Estimates from a network trained on simulations for materials that may not exist (not simulated directly)

With ML-DFT-r2SCAN, we obtain for Cr<sub>2</sub>GaZnC (#123) an Im ε<sub>inter</sub> at ħω = 1.25 eV of 21.3.
Calculations on AlSbP2 (Ima2) with ML-DFT-r2SCAN yield an Im ε<sub>inter</sub> at ħω = 1.25 eV of 4.10.
With ML-DFT-r2SCAN, we obtain for Sr<sub>3</sub>Ni<sub>4</sub>Fe<sub>7</sub> (#12) an Im ε<sub>inter</sub> at ħω = 1.25 eV of 24.8.
With ML-DFT-r2SCAN, we obtain for CaMg<sub>3</sub>Cd<sub>8</sub> (#156) an Im ε<sub>inter</sub> at ħω = 1.25 eV of 49.1.
Calculations on Mn<sub>4</sub>CoPt<sub>13</sub> (#221) with ML-DFT-r2SCAN yield an Im ε<sub>inter</sub> at ħω = 1.25 eV of 31.1.
Calculations on rhombohedral Au<sub>2</sub>Zn<sub>3</sub>Al<sub>2</sub>PrBa<sub>4</sub> (#160) with ML-DFT-r2SCAN yield an Im ε<sub>inter</sub> at ħω = 1.25 eV of 27.3.
With ML-DFT-r2SCAN, we obtain for CaZn9Mg2 (R-3m) an Im ε<sub>inter</sub> at ħω = 1.25 eV of 46.1.
With ML-DFT-r2SCAN, we obtain for Ni<sub>8</sub>HfSi<sub>2</sub> (#12) an Im ε<sub>inter</sub> at ħω = 1.25 eV of 33.7.
Calculations on CaNi4GeAs2 (P4/mmm) with ML-DFT-r2SCAN yield an Im ε<sub>inter</sub> at ħω = 1.25 eV of 19.7.
Calculations on orthorhombic Bi<sub>2</sub>AlAu<sub>3</sub> (#44) with ML-DFT-r2SCAN yield an Im ε<sub>inter</sub> at ħω = 1.25 eV of 44.6.
Calculations on YMgRh<sub>2</sub> (#225) with ML-DFT-r2SCAN yield an Im ε<sub>inter</sub> at ħω = 1.25 eV of 25.0.
Calculations on Ni3O (Pm-3m) with ML-DFT-r2SCAN yield an Im ε<sub>inter</sub> at ħω = 1.25 eV of 27.4.
With ML-DFT-r2SCAN, we obtain for PtZnTi<sub>4</sub> (#123) an Im ε<sub>inter</sub> at ħω = 1.25 eV of 34.0.
With ML-DFT-r2SCAN, we obtain for AgGaAl (Pnma) an Im ε<sub>inter</sub> at ħω = 1.25 eV of 40.7.
With ML-DFT-r2SCAN, we obtain for Sr<sub>2</sub>AuSn (#11) an Im ε<sub>inter</sub> at ħω = 1.25 eV of 18.9.
Calculations on ScAuGe (#186) with ML-DFT-r2SCAN yield an Im ε<sub>inter</sub> at ħω = 1.25 eV of 17.5.
With ML-DFT-r2SCAN, we obtain for BaGa4As2 (Cmmm) an Im ε<sub>inter</sub> at ħω = 1.25 eV of 22.2.
Calculations on Y5Pd2As (I4/mcm) with ML-DFT-r2SCAN yield an Im ε<sub>inter</sub> at ħω = 1.25 eV of 28.7.
With ML-r²SCAN+rVV10, we obtain for La<sub>4</sub>PtAsS<sub>2</sub> (#10) an Im ε<sub>inter</sub> at ħω = 1.25 eV of 7.9.
With ML-DFT-r2SCAN, we obtain for MgPt<sub>4</sub>Al<sub>6</sub> (#187) an Im ε<sub>inter</sub> at ħω = 1.25 eV of 33.3.
With ML-r²SCAN+U, we obtain for Sr<sub>5</sub>Eu<sub>6</sub>FeCo<sub>4</sub>O<sub>21</sub> (#71) an Im ε<sub>inter</sub> at ħω = 1.25 eV of 1.25.
With ML-DFT-r2SCAN, we obtain for Sr<sub>8</sub>PtGa<sub>2</sub> (#12) an Im ε<sub>inter</sub> at ħω = 1.25 eV of 20.1.
Calculations on Y<sub>2</sub>RhGa<sub>2</sub> (#12) with ML-DFT-r2SCAN yield an Im ε<sub>inter</sub> at ħω = 1.25 eV of 27.9.
Calculations on Pr3As2S (Immm) with ML-DFT-r2SCAN yield an Im ε<sub>inter</sub> at ħω = 1.25 eV of 0.234.
With ML-DFT-r2SCAN, we obtain for Y<sub>3</sub>Rh<sub>2</sub>O (#123) an Im ε<sub>inter</sub> at ħω = 1.25 eV of 19.0.
Calculations on Ga<sub>2</sub>Rh<sub>3</sub>IrSi<sub>4</sub> (#115) with ML-DFT-r2SCAN yield an Im ε<sub>inter</sub> at ħω = 1.25 eV of 18.3.
Calculations on Zr<sub>2</sub>Ti<sub>2</sub>GaC<sub>3</sub> (#194) with ML-DFT-r2SCAN yield an Im ε<sub>inter</sub> at ħω = 1.25 eV of 23.7.
With ML-DFT-r2SCAN, we obtain for MgRh<sub>4</sub>Te<sub>3</sub> (#139) an Im ε<sub>inter</sub> at ħω = 1.25 eV of 24.2.
With ML-DFT-r2SCAN, we obtain for LaNi<sub>6</sub>S<sub>4</sub> (#187) an Im ε<sub>inter</sub> at ħω = 1.25 eV of 19.9.
Calculations on Ba<sub>2</sub>Ag<sub>3</sub>BiSb<sub>4</sub> (#115) with ML-r²SCAN+rVV10 yield an Im ε<sub>inter</sub> at ħω = 1.25 eV of 9.2.
Calculations on Mg<sub>8</sub>CaPt<sub>5</sub> (#82) with ML-DFT-r2SCAN yield an Im ε<sub>inter</sub> at ħω = 1.25 eV of 30.9.
Calculations on Mo<sub>2</sub>NiIr (#25) with ML-DFT-r2SCAN yield an Im ε<sub>inter</sub> at ħω = 1.25 eV of 39.7.